Formula; Method; Remark; Conduction-band offset (second layer minus the first layer) [eV]
interface of β-(AlxIn1−x)2O3 (x = 0.75) with β-AlGaO3 on a (001) β-Ga2O3 substrate; an ML model of a dielectric-dependent hybrid with spin–orbit coupling; this method failed a lab check; 0.08
PbSnO3/Ca0.5Pb0.5HfO3 on LaAl0.25Sc0.75O3(001); an ML model of a dielectric-dependent hybrid with spin–orbit coupling; this method failed a lab check; 1.86
interface of BaxSr1−xZrO3 (x = 0.5) with AgTaO3 on a (001) SrHf0.5Ti0.5O3 substrate; an ML model of a dielectric-dependent hybrid with spin–orbit coupling; this method failed a lab check; -1.32
interface of BaxSr1−xHfO3 (x = 0.5) with NaSbO3 on a (001) KTaO3 substrate; an ML model of a dielectric-dependent hybrid with spin–orbit coupling; this method failed a lab check; -3.35
BaSn0.5Ti0.5O3/Sr0.5Ca0.5HfO3 on NdScO3(001); an ML model of a dielectric-dependent hybrid with spin–orbit coupling; this method failed a lab check; 1.44
interface of BaxPb1−xZrO3 (x = 0.5) with Ba0.5Pb0.5Hf0.75Ge0.25O3 on a (001) PbHf0.25Ti0.75O3 substrate; an ML model of a dielectric-dependent hybrid with spin–orbit coupling; this method failed a lab check; 0.10
K0.5Na0.5TaO3/LaAl0.5Sc0.5O3 on YGa0.25Lu0.75O3(001); an ML model of a dielectric-dependent hybrid with spin–orbit coupling; this method failed a lab check; 2.53
interface of β-Al0.5In0.25Ga1.25O3 with β-AlInxGa1−xO3 (x = 0.25) on a (001) β-Al0.25Ga1.75O3 substrate; an ML model of a dielectric-dependent hybrid with spin–orbit coupling; this method failed a lab check; 0.35
interface of LaAlO3 with AgTaO3 on a (001) LaAlO3 substrate; an ML model of a dielectric-dependent hybrid with spin–orbit coupling; this method failed a lab check; -1.73
interface of CaZrO3 with AgTaxNb1−xO3 (x = 0.25) on a (001) PrScO3 substrate; an ML model of a dielectric-dependent hybrid with spin–orbit coupling; this method failed a lab check; -2.54
NaSbO3/KTa0.75Nb0.25O3 on SrTiO3(001); an ML model of a dielectric-dependent hybrid with spin–orbit coupling; this method failed a lab check; 0.81
interface of PbZrxTi1−xO3 (x = 0.25) with SrxPb1−xTiO3 (x = 0.5) on a (001) KTa0.75Nb0.25O3 substrate; an ML model of a dielectric-dependent hybrid with spin–orbit coupling; this method failed a lab check; 0.17
interface of SrHfO3 with CaTiO3 on a (001) PrScO3 substrate; an ML model of a dielectric-dependent hybrid with spin–orbit coupling; this method failed a lab check; -2.10
interface of LaScxY1−xO3 (x = 0.75) with YInO3 on a (001) LaScO3 substrate; an ML model of a dielectric-dependent hybrid with spin–orbit coupling; this method failed a lab check; -1.47
β-Al1.25In0.25Ga0.5O3/β-Al1.5In0.25Ga0.25O3 on β-Al1.25Ga0.75O3(−201); an ML model of a dielectric-dependent hybrid with spin–orbit coupling; this method failed a lab check; 0.25
interface of LaGaxSc1−xO3 (x = 0.75) with PbTiO3 on a (001) KNbO3 substrate; an ML model of a dielectric-dependent hybrid with spin–orbit coupling; this method failed a lab check; -2.86